# Values estimated by a neural network (not first-principles results)

[ML-r²SCAN+rVV10] Cu3Sn(001) (Pmmn) covered by Al(111) (Fm-3m), lattice match 3 (remark: this method failed a lab check): ideal work of separation = 1.86 J m⁻²
[ML-r²SCAN+rVV10] BiInO3(100) (Pna21) covered by NiMnSb(110) (F-43m), lattice match 2 (remark: this method failed a lab check): ideal work of separation = 1.49 J m⁻²
[ML-r²SCAN+rVV10] GaP(110) (F-43m) covered by LaSeF(10-10) (P63/mmc) (remark: this method failed a lab check): ideal work of separation = 0.50 J m⁻²
[ML-r²SCAN+rVV10] CaI2(0001) (P-3m1) covered by Sb2S3(100) (Pnma) (remark: this method failed a lab check): ideal work of separation = 0.15 J m⁻²
[ML-r²SCAN+rVV10] Fm-3m AgCl(100) on R-3m Al4C3(0001) (remark: this method failed a lab check): ideal work of separation = 0.82 J m⁻²
[ML-r²SCAN+rVV10] LaTe(100) (Fm-3m) covered by SrPd5(10-10) (P6/mmm) (remark: this method failed a lab check): ideal work of separation = 2.73 J m⁻²
[ML-r²SCAN+rVV10] NbAs(001) (I41md) covered by CsF(100) (Fm-3m) (remark: this method failed a lab check): ideal work of separation = 1.06 J m⁻²
[ML-r²SCAN+rVV10] BeO(10-10) (P63mc) covered by Al(111) (Fm-3m) (remark: this method failed a lab check): ideal work of separation = 0.55 J m⁻²
[ML-r²SCAN+rVV10] Si3Ge(110) (P-4m2) [diamond structure (100)] covered by CuAu(001) (P4/mmm), lattice match 2 (remark: this method failed a lab check): ideal work of separation = 3.04 J m⁻²
[ML-r²SCAN+rVV10] NiSi(011) (Pnma) covered by GaN(110) (F-43m) (remark: this method failed a lab check): ideal work of separation = 2.52 J m⁻²
[ML-r²SCAN+rVV10] Al2O3(01-12) (R-3c) covered by MgPSe3(0001) (R-3) (remark: this method failed a lab check): ideal work of separation = 0.36 J m⁻²
[ML-r²SCAN+rVV10] Cu2ZnSiTe4(001) (I-42m) covered by FePt(100) (P4/mmm) (remark: this method failed a lab check): ideal work of separation = 2.04 J m⁻²
[ML-r²SCAN+rVV10] ZnS(110) (F-43m) covered by ZnSe2(100) (Pa-3) (remark: this method failed a lab check): ideal work of separation = 0.42 J m⁻²
[ML-r²SCAN+rVV10] Ca4Sb2O(001) (I4/mmm) covered by CoSn(0001) (P6/mmm) (remark: this method failed a lab check): ideal work of separation = 1.36 J m⁻²
[ML-r²SCAN+rVV10] CoGa3(100) (P42/mnm) covered by FePt(001) (P4/mmm) (remark: this method failed a lab check): ideal work of separation = 3.78 J m⁻²
[ML-r²SCAN+rVV10] P4/mmm Ca3BN3(100) on Pnnm RuSb2(110), fit 2 (remark: this method failed a lab check): ideal work of separation = 1.02 J m⁻²